ML-r2SCAN meta-GGA predicts that ScCuSiBPt (space group I4̄) has an unscreened Drude plasma energy of 4.30 eV.
ML-r²SCAN+rVV10 predicts that Cs2ScIn2S4 (space group P-6m2) has an unscreened Drude plasma energy of 2.16 eV.